According to ML-DFT (r2SCAN), Na6Al3Ag5F20 (C2/c) (at 300 K) has an isotopically pure lattice thermal conductivity of 0.82 W/(m K).

At the ML-DFT (r2SCAN) level, orthorhombic ScZrMnAg2Si (Cmc21) shows a shear modulus of 49.1 GPa.

At the ML-DFT (r2SCAN) level, amorphous Hf-Si-Zr-O (cation ratio Hf:Si:Zr = 65:26:9) (remark: a learned potential made the glass) shows a static dielectric constant of 14.2.

According to ML-r2SCAN+U+rVV10, monoclinic Co4(Zr2O4)(PO4)2·2H2O (P21/c) has a mean electron mass of 22.3 m_e.

According to ML-r2SCAN with HSE06 band edges, copper-site samarium in monoclinic cesium copper oxide Cs3Cu5O4 (C2/m) (under the most favorable growth conditions for the defect) (remark: further charges may be stable) has a formation energy with Fermi level in mid gap of 4.28 eV.

At the ML-r2SCAN+U level, CaLaGaO4 (C2221) shows an estimated band gap of 4.26 eV.

According to ML-DFT (r2SCAN), K2AuO4 (I41/a) has a plasma frequency of 1.02 eV.

At the ML-r2SCAN+rVV10 level, amorphous Si44Al37B19 oxynitride with 14% N (remark: a learned potential made the glass) shows a formation energy of -2.65 eV/atom.

According to ML-r2SCAN+rVV10, 2L-MnSiTe3 (remark: this method failed a lab check) has a work of separation of 0.289 J/m².

According to ML-r2SCAN+rVV10 with HSE06 band edges, a rhombohedral Y2C(10-14)/monoclinic TaON(100) stack (remark: this method failed a lab check) has an electron barrier of 0.36 eV.

At the ML-DFT (r2SCAN) level, the (10-10) facet of trigonal titanium vanadium indium carbide TiVInC (P-3m1) shows a surface energy of 1.78 J/m2.

According to ML-DFT (r2SCAN), rhombohedral TaMgGeSi (R3m) has a bulk modulus of 107 GPa.

At the ML-r2SCAN+rVV10 level, amorphous S-As (46 at.% As, balance S) (remark: a learned potential made the glass) shows a formation energy of -0.05 eV/atom.

According to ML-r2SCAN+rVV10, fcc Pt(100) on a cubic ScB12(100) substrate (remark: this method failed a lab check) has a work of separation of 4.82 J/m².

According to ML-DD-RSH-CAM, a missing lutetium atom in trigonal LuB2O4F (P32) (remark: further charges may be stable) has a transition level above valence band (0/-1) of 2.84 eV.

At the ML-hybrid DFT (HSE06) level, C16H14Cl2CuN4O2 (P21/c) shows an estimated band gap of 3.25 eV.